Surrogate-model predictions (not first-principles results).

[ML-DFT (r2SCAN)] MnNi4Zn3 (R-3m, No. 166): Fermi velocity vF (rms) = 6.09 ×10⁵ m/s
[ML-DFT (r2SCAN)] In2Pd12P7 (P-6, No. 174): Fermi velocity vF (rms) = 3.03 ×10⁵ m/s
[ML-DFT (r2SCAN)] Hf3ZrC4 (Cmmm): Fermi velocity vF (rms) = 7.19 ×10⁵ m/s
[ML-r2SCAN+rVV10] Sr4IrCaZn2 (P-6m2, No. 187): Fermi velocity vF (rms) = 3.95 ×10⁵ m/s
[ML-DFT (r2SCAN)] Pd3Be2P (P4/mmm, No. 123): Fermi velocity vF (rms) = 6.67 ×10⁵ m/s
[ML-r2SCAN+rVV10] AgMnS2 (P4/ncc, No. 130): Fermi velocity vF (rms) = 3.87 ×10⁵ m/s
[ML-DFT (r2SCAN)] Mg9AgPd12Au2 (Pbcn): Fermi velocity vF (rms) = 8.2 ×10⁵ m/s
[ML-DFT (r2SCAN)] Ca8YAl4PdPt2 (Pmma, No. 51): Fermi velocity vF (rms) = 3.11 ×10⁵ m/s
[ML-DFT (r2SCAN)] MnRhPdCu (Pmmm, No. 47): Fermi velocity vF (rms) = 3.91 ×10⁵ m/s
[ML-DFT (r2SCAN)] BaSrBiMgO6 (F-43m, No. 216): Fermi velocity vF (rms) = 1.72 ×10⁵ m/s
[ML-DFT (r2SCAN)] MgTl3S6 (C2/m, No. 12): Fermi velocity vF (rms) = 3.30 ×10⁵ m/s
[ML-DFT (r2SCAN)] Au6Pt5Zn (P2/m): Fermi velocity vF (rms) = 7.30 ×10⁵ m/s
[ML-DFT (r2SCAN)] Cu2Co3Cr3B4 (P2/m, No. 10): Fermi velocity vF (rms) = 1.93 ×10⁵ m/s
[ML-r2SCAN+rVV10] SrCoGe (P4/nmm, No. 129): Fermi velocity vF (rms) = 3.47 ×10⁵ m/s
[ML-DFT (r2SCAN)] Zn15Pd4Pt3Se8 (P4222, No. 93): Fermi velocity vF (rms) = 4.23 ×10⁵ m/s
[ML-DFT (r2SCAN)] NiCu2Zn5 (I4/mmm, No. 139): Fermi velocity vF (rms) = 10.2 ×10⁵ m/s
[ML-DFT (r2SCAN)] Ti6In6Cu11Ni13Pt6 (P3m1, No. 156): Fermi velocity vF (rms) = 2.89 ×10⁵ m/s
[ML-DFT (r2SCAN)] Y2RhAgAl4 (Amm2, No. 38): Fermi velocity vF (rms) = 5.08 ×10⁵ m/s
[ML-DFT (r2SCAN)] YMg2Cu4 (I4/mmm, No. 139): Fermi velocity vF (rms) = 6.35 ×10⁵ m/s
[ML-DFT (r2SCAN)] CaCoNi2Ga4 (R-3m, No. 166): Fermi velocity vF (rms) = 4.67 ×10⁵ m/s
[ML-r2SCAN+rVV10] Sr16In7Sb (Fmm2): Fermi velocity vF (rms) = 2.18 ×10⁵ m/s
[ML-DFT (r2SCAN)] SrPd4As3 (P4/mmm): Fermi velocity vF (rms) = 5.71 ×10⁵ m/s
[ML-DFT (r2SCAN)] SrNi2In (P63/mmc, No. 194): Fermi velocity vF (rms) = 5.57 ×10⁵ m/s
[ML-DFT (r2SCAN)] Ba2Au4Al3Se (P-4m2, No. 115): Fermi velocity vF (rms) = 5.15 ×10⁵ m/s
[ML-DFT (r2SCAN)] YFe2BAs (I4mm): Fermi velocity vF (rms) = 4.31 ×10⁵ m/s
[ML-DFT (r2SCAN)] TbRhGe2 (Immm): Fermi velocity vF (rms) = 5.12 ×10⁵ m/s
[ML-DFT (r2SCAN)] AuCo2Zn3 (Cmmm, No. 65): Fermi velocity vF (rms) = 8.4 ×10⁵ m/s
[ML-DFT (r2SCAN)] Ca2Si3BRh6 (Cm, No. 8): Fermi velocity vF (rms) = 4.17 ×10⁵ m/s
[ML-DFT (r2SCAN)] Y16Sc12Ni7Ir (Pm-3m, No. 221): Fermi velocity vF (rms) = 1.54 ×10⁵ m/s
[ML-DFT (r2SCAN)] ZrNb2B4 (Immm, No. 71): Fermi velocity vF (rms) = 6.51 ×10⁵ m/s
[ML-DFT (r2SCAN)] La11Sr4Hf9 (Cmmm, No. 65): Fermi velocity vF (rms) = 2.18 ×10⁵ m/s
[ML-DFT (r2SCAN)] Zr3PdAu2Ni3 (P-62m): Fermi velocity vF (rms) = 3.41 ×10⁵ m/s